## amorphous Ge31As30Se39
ML-r²SCAN+D3 results
remark: a learned potential made the glass
formation energy per atom: -0.05 eV per atom

## amorphous As43Ga13Te24Se20
ML-r²SCAN+D3 results
remark: a learned potential made the glass
formation energy per atom: -0.08 eV per atom

## amorphous (Al2O3)0.492(SiO2)0.413(Ta2O5)0.095
ML-r²SCAN results
remark: a learned potential made the glass
formation energy per atom: -3.03 eV per atom

## amorphous Si7Sb29Te4Se30S30
ML-r²SCAN+D3 results
remark: a learned potential made the glass
formation energy per atom: -0.26 eV per atom

## amorphous Si11As29Te60
ML-r²SCAN+D3 results
remark: a learned potential made the glass
formation energy per atom: 0.09 eV per atom

## amorphous (Ga2O3)0.8(Y2O3)0.2
ML-r²SCAN results
remark: a learned potential made the glass
formation energy per atom: -2.51 eV per atom

## amorphous (Al2O3)0.379(MgO)0.331(SrO)0.166(SiO2)0.124
ML-r²SCAN results
remark: a learned potential made the glass
formation energy per atom: -3.09 eV per atom

## amorphous Ge43As12S45
ML-r²SCAN+D3 results
remark: a learned potential made the glass
formation energy per atom: -0.12 eV per atom

## amorphous Al0.6Si0.35La0.05O1.436N0.16
ML-r²SCAN results
remark: a learned potential made the glass
formation energy per atom: -2.87 eV per atom

## amorphous (Al2O3)0.373(SiO2)0.328(La2O3)0.119(TiO2)0.179
ML-r²SCAN results
remark: a learned potential made the glass
formation energy per atom: -3.21 eV per atom

## amorphous Si14As21Se15S50
ML-r²SCAN+D3 results
remark: a learned potential made the glass
formation energy per atom: -0.29 eV per atom

## amorphous Si0.49Al0.23Sc0.21La0.07O1.313N0.288
ML-r²SCAN results
remark: a learned potential made the glass
formation energy per atom: -2.81 eV per atom

## amorphous Ge18Si10S72
ML-r²SCAN+D3 results
remark: a learned potential made the glass
formation energy per atom: -0.30 eV per atom

## amorphous Si72La12Y9Sc7 oxide
ML-r²SCAN results
remark: a learned potential made the glass
formation energy per atom: -3.13 eV per atom

## amorphous Ga38Ge12Se3S47
ML-r²SCAN+D3 results
remark: a learned potential made the glass
formation energy per atom: -0.57 eV per atom

## amorphous Ge22Si5Te68Se5
ML-r²SCAN+D3 results
remark: a learned potential made the glass
formation energy per atom: 0.04 eV per atom

## amorphous Y13Ge37S50
ML-r²SCAN+D3 results
remark: a learned potential made the glass
formation energy per atom: -0.58 eV per atom

## amorphous As15Sb34Se21S30
ML-r²SCAN+D3 results
remark: a learned potential made the glass
formation energy per atom: -0.13 eV per atom

## amorphous Ga42Ge13Se18S27
ML-r²SCAN+D3 results
remark: a learned potential made the glass
formation energy per atom: -0.49 eV per atom

## amorphous Sb83Y17 oxide
ML-r²SCAN results
remark: a learned potential made the glass
formation energy per atom: -2.04 eV per atom

## amorphous (Y2O3)0.282(MgO)0.538(SiO2)0.179
ML-r²SCAN results
remark: a learned potential made the glass
formation energy per atom: -3.29 eV per atom

## amorphous Sb16Sc8Te62Se14
ML-r²SCAN+D3 results
remark: a learned potential made the glass
formation energy per atom: -0.11 eV per atom

## amorphous Ge42Te48Se10
ML-r²SCAN+D3 results
remark: a learned potential made the glass
formation energy per atom: 0.02 eV per atom

## amorphous (SiO2)0.63(Ta2O5)0.295(La2O3)0.075
ML-r²SCAN results
remark: a learned potential made the glass
formation energy per atom: -3.03 eV per atom